Output of a DFT surrogate for real and hypothetical materials:

Within ML-DFT-HSE06, the O vacancy (VO) in SrLaInO₄ (Pca2₁) (remark: further charges may be stable) is found to have a transition level ε(+/0) measured from the VBM of 2.72 eV.

Interstitial O in K3Lu(PO4)2 (P21/m) was studied in ML-DFT-HSE06 (remark: further charges may be stable), where its transition level ε(+/0) measured from the VBM equals 1.19 eV.